These calculated values have been blurred a little, so none is exact.

For Fe hopping between interstitial positions in wurtzite zinc(II) oxide (P63mc, hexagonal, triply positive, unpaired electrons: 5) (remark: In r2SCAN a form with the displaced host atom further from the guest, or the host further rearranged, lies up to 0.3 eV below the lowest compact form), approximate hybrid DFT (HSE06) gives the migration energy barrier Em parallel to the (0 0 1) plane as 1.04 eV.
Density functional theory with approximate r2SCAN (VASP, relaxed) puts the electron Schottky barrier shift ΔφBn for Ga for Si in plane 2 (site 6, with 2 Ti and 4 Si as neighbours) at a contact of amorphous Ti0.50Si0.50 on Si, wide sample 3 at about -0.01 eV.
The charge-state transition level (-/2-) under the CBM obtained with approximate hybrid DFT (HSE06) for a Ca–C defect pair (Ca_{Al}–C_{Al}) in sapphire (aluminium oxide) is about 2.62 eV.
Using approximate hybrid DFT (HSE06), we find that the Eb (neutral pair from neutral constituents, positive if bound) for a S–Al defect pair (S_{N}–Al_{Ga}) in wurtzite gallium(III) nitride is 0.5 eV.
Estimated work of adhesion W_adh for rigid separation for the niobium nitride (100)/single-layer palladium disulfide contact (remark: the sheet didn't stay whole) (approximate r2SCAN+rVV10): 3.2 J/m^2.
Going by approximate hybrid DFT (HSE06), the charge-state transition level (+/0) referenced to the VBM for O on C's site in C (Fd-3m) should be 1.93 eV.
The E(d = 4.36 Å) − E(nearest pair) for q = -2 (lowest found) for a Ti–C defect pair (Ti_{Hf}–C_{O}) in monoclinic hafnium dioxide, according to approximate DFT (r2SCAN), is about 0.59 eV.
Property: maximum E_saddle among steps that move the dopant; system: vacancy-mediated vanadium diffusion on the Al sublattice in fcc aluminium (Fm-3m, cubic); approximate DFT (r2SCAN) value: 1.74 eV.
The solute segregation energy at the strongest trapping site for hafnium in ruthenium at 550 K, according to approximate DFT (r2SCAN), is about -0.36 eV.
For the Eb (neutral pair from neutral constituents, positive if bound) of Fe on Ga's site next to Li on Ga's site in β-Ga2O3 (C2/m), approximate hybrid DFT (HSE06) yields 0.33 eV.
The approximate hybrid DFT (HSE06) prediction for the charge-state transition level (0/-) referenced to the VBM of a vacancy of Al next to a vacancy of O in θ-Al2O3 (C2/m) is about 2.11 eV.
The entry for Mg hopping between interstitial positions in ordered zinc-blende In0.5Ga0.5As (P-4m2, tetragonal, doubly positive) records the approximate DFT (r2SCAN) upper limit of the migration energy for three-dimensional diffusion as 0.74 eV.
[approximate r2SCAN+rVV10 with HSE06 band edges] The conduction band offset of TlSe with respect to Pb2OClF for thallium monoselenide (100)/Pb2OClF (001) is about -1.6 eV.
